Approximate values from a learned model for known or invented materials (not calculations):

We ran ML-DFT (r2SCAN) on RuCr2C2 (space group C2) and found that its imaginary part of the interband dielectric function at 3 eV is 18.
When SrYLuAg2 (space group R3m) is calculated with ML-DFT (r2SCAN), the imaginary part of the interband dielectric function at 3 eV is 5.7.
We ran ML-DFT (r2SCAN) on Sr24TlInPd12 (space group Im-3) and found that its imaginary part of the interband dielectric function at 3 eV is 6.0.
When SrYB12 (space group P4/mmm) is calculated with ML-DFT (r2SCAN), the imaginary part of the interband dielectric function at 3 eV is 5.8.
When PdGa3Ru2 (space group Pmc21) is calculated with ML-DFT (r2SCAN), the imaginary part of the interband dielectric function at 3 eV is 13.
We ran ML-DFT (r2SCAN) on Hf2Ag7Pt2W (space group Cmmm) and found that its imaginary part of the interband dielectric function at 3 eV is 15.
When Sr3Hf9Co4N14 (space group R-3m) is calculated with ML-DFT (r2SCAN), the imaginary part of the interband dielectric function at 3 eV is 6.6.
We ran ML-DFT (r2SCAN) on MgPtAg11 (space group C2/m) and found that its imaginary part of the interband dielectric function at 3 eV is 4.7.
We ran ML-DFT (r2SCAN) on INbZn (space group Cmcm) and found that its imaginary part of the interband dielectric function at 3 eV is 10.
When Ti3MnPt12 (space group P4/mmm) is calculated with ML-DFT (r2SCAN), the imaginary part of the interband dielectric function at 3 eV is 26.
We ran ML-DFT (r2SCAN) on Lu7Hf2S4NO (space group P-3m1) and found that its imaginary part of the interband dielectric function at 3 eV is 7.4.
When BaNbAl9Zn12Cu2 (space group I41/amd) is calculated with ML-DFT (r2SCAN), the imaginary part of the interband dielectric function at 3 eV is 18.